Sn6AsN3O6 in P-4m2, (001) surface, from the bulk band edges / ML-HSE / ionization energy 6.2 eV
amorphous Ca94Zn6 oxide / ML-r²SCAN+rVV10 (remark: a learned potential made the glass) / E_form -2.9 eV per atom
GdMnTeO6 in C2/c / ML-HSE / estimated energy band gap 2.9 eV
Fm-3m CeO2(110) on P42/mnm MgF2(100) / ML-r²SCAN+rVV10 with HSE06 band edges / valence-band edge of CeO2 above that of MgF2 3.5 eV
interface of InGaAs (In fraction 0.25) with InAs on a (110) GaAs0.75P0.25 substrate / ML-HSE06 with spin–orbit coupling (remark: this method failed a lab check) / valence-band edge of In0.25Ga0.75As above that of InAs -0.3 eV
Ti9H10N2OBr in P-3m1 / ML-HSE / estimated energy band gap 0.0 eV
GaLu5S9 in P-1, Pt at the Ga position, defect formation energy minimized over growth conditions / ML-r²SCAN with HSE06 band edges (remark: further charges may be stable) / E_form (E_F at midgap) 1.6 eV
interface of BaTi0.75Ge0.25O3 with LaAl0.25In0.75O3 on a (001) LaGa0.25Sc0.75O3 substrate / an ML model of a dielectric-dependent hybrid with spin–orbit coupling (remark: this method failed a lab check) / valence-band edge of BaTi0.75Ge0.25O3 above that of LaAl0.25In0.75O3 0.0 eV
crystalline IrZn/amorphous Al2O3 / ML-r²SCAN (remark: a learned potential made the glass) / unrelaxed work of separation 1.4 J m-2
BiCa3P in P4/mbm / ML-r²SCAN+rVV10 / electron effective mass 0.27 m_0
Zn2Gd2O5 in C2/m / ML-r²SCAN / shear modulus μ 46 GPa
(100)-oriented Fe3CeB2 surface in Cmmm / ML-RPBE / DFT-RPBE adsorption energy E_ads of H -0.8 eV
ErCuW2O8 in P2/c / ML-r²SCAN / optical dielectric constant calculated with r2SCAN 6.1
interface of SiGe (Ge fraction 0.1875) with SiGe (Ge fraction 0.28125) on a (001) Si0.25Ge0.75 substrate / ML-HSE06 with spin–orbit coupling (remark: this method failed a lab check) / conduction-band edge of Si0.71875Ge0.28125 above that of Si0.8125Ge0.1875 0.1 eV
InMg2PN4 in Pmn21, Fe at the Mg position / ML-r²SCAN with HSE06 band edges (remark: further charges may be stable) / donor level (+/0) above E_v 2.0 eV
(0001)-oriented BiPd2Sb surface in P-6m2 / ML-r²SCAN+rVV10 / work function Φ 4.5 eV
Mo7SiS16 in Cm, temperature: 300 / ML-r²SCAN / mean κ_lat at 300 K with no phonon–isotope scattering (r2SCAN phonon BTE) 40 W m⁻¹ K⁻¹
Pd2Co4CuTe12 in P-62m / ML-r²SCAN+rVV10 / Drude plasma frequency 3.0 eV
Al3CsSi2O8 in Cm / ML-HSE / electronic contribution to the dielectric constant 2.5
Gd3Si5 on 3C-SiC(001) / ML-r²SCAN / energy per unit interface area 1.9 J m-2
YS3 in C2/m / ML-HSE / estimated energy band gap 2.3 eV
NaCl(110) with a Re(0001) overlayer / ML-r²SCAN+rVV10 with HSE06 band edges / n-type barrier height 2.5 eV
DyCoO3 in Pnma / ML-r²SCAN+U (remark: without LO-TO splitting) / maximum zone-center phonon frequency (no LO-TO splitting) 676 cm-1
Ga2CsP5O16 in Pc, Si at the P position / ML-DD-RSH-CAM (remark: further charges may be stable) / acceptor level (0/-) above E_v 3.8 eV
crystalline Pt3ZrC4/amorphous Al2O3, with 2 interfacial O atoms per nm² / ML-r²SCAN (remark: a learned potential made the glass) / unrelaxed work of separation 2.4 J m-2
Ca6K2Si4S15 in P2/c, Si-site vacancy / ML-r²SCAN with HSE06 band edges (remark: further charges may be stable) / donor level (+/0) above E_v 1.0 eV
SrAl2F8 in Cmmm / ML-r²SCAN+rVV10 / shear modulus μ 47 GPa
anatase-type TiO2(001) with a Pt(111) overlayer / ML-r²SCAN+rVV10 with HSE06 band edges / n-type barrier height 0.8 eV
(0001)-oriented TlBe2SbO3F2 surface in R32, from the bulk band edges / ML-HSE / ionization energy 6.1 eV
bromapatite (Ca5P3O12Br) / ML-r²SCAN / shear modulus μ 42 GPa
Ca9MnO8(AsO4)2 in R-3m, (10-14) surface, from the bulk band edges / ML-r²SCAN+U / ionization energy 4.4 eV
BaSb4O9 in P2/c, neutral Ba vacancy, Ba-rich / ML-r²SCAN+U / formation energy 10.5 eV